Estimated by a model fitted to DFT

{"compound": "W(100) (Im-3m) deposited on CuCl(110) (F-43m)", "method": "estimated r2SCAN+rVV10", "remark": "this method failed a lab check: work of separation", "W_sep [J/m²]": 2.53}
{"compound": "LaRu2(100) (Fd-3m) deposited on Y3TaO7(010) (C222_1)", "method": "estimated r2SCAN+rVV10", "remark": "this method failed a lab check: work of separation", "W_sep [J/m²]": 2.15}
{"compound": "ZrSi2(001) (Cmcm) deposited on Ag2BaSnSe4(001) (I222)", "method": "estimated r2SCAN+rVV10", "remark": "this method failed a lab check: work of separation", "W_sep [J/m²]": 1.11}
{"compound": "ZrC(100) (Fm-3m) deposited on BaAg5(10-10) (P6/mmm)", "method": "estimated r2SCAN+rVV10", "W_sep [J/m²]": 1.41}
{"compound": "Cu(001)/Mo-terminated Mo2B(001) (CuAl2 type)", "method": "estimated r2SCAN+rVV10", "remark": "this method has passed no lab check, and failed one on pairs that react", "W_sep [J/m²]": 3.95}
{"compound": "P-3m1 PtTe2(0001) on I4/mmm BaO2(110)", "method": "estimated r2SCAN+rVV10", "remark": "this method failed a lab check: work of separation", "W_sep [J/m²]": 0.35}
{"compound": "TmTl(110) (Pm-3m) deposited on Er(10-11) (P6_3/mmc)", "method": "estimated r2SCAN+rVV10", "W_sep [J/m²]": 2.14}
{"compound": "Ti3InN(110) (Pm-3m) deposited on TiN(100) (Fm-3m)", "method": "estimated r2SCAN+rVV10", "W_sep [J/m²]": 3.58}